* La2TeSBrCl (space group P4/mbm, tetragonal): ML-r2SCAN F_vib(50 K) 24.3 meV per atom
* Ti5YRu4 (space group P321, trigonal): ML-r2SCAN second-order elastic constant C12 97 GPa
* Y12Si5S28 (space group P3, trigonal): ML-r2SCAN+rVV10 conduction-band effective mass parallel to the ab plane 1.69 m₀
* Sr2AuZn2 (space group Amm2, orthorhombic): ML-r2SCAN ρλ product along the best axis 12.5 ×10⁻¹⁶ Ω m²
* Sr2GaICl5 (space group P-1, triclinic): ML-r2SCAN+rVV10 E_form (SOC) -2.21 eV/atom
* KSmO2 (space group P21/c): ML-r2SCAN electron polaron mass 0.83 m₀
* YAgSeS (space group R-3m, rhombohedral): ML-r2SCAN + SOC conduction-electron spin splitting 0.0 meV
* CsAuPSeS2 (space group C2/m, monoclinic): ML-r2SCAN phonon contribution to the static permittivity 3.39
* α-AlAsO4 (0001)/orthorhombic CaMnO3 (001): ML-r2SCAN+rVV10 shortest interatomic distance across the interface 1.77 Å
* SrKScTe2Se (space group Cmcm): ML-r2SCAN+rVV10 DOS effective mass m*_DOS (holes) 0.78 m₀
* Ta(SeO4)F (space group C2/c, monoclinic): ML-r2SCAN+U T_D derived from the average phonon frequency 691 K
* Na3P (space group P21), (001) surface: ML-r2SCAN azimuthally averaged tensile surface stress 0.38 N/m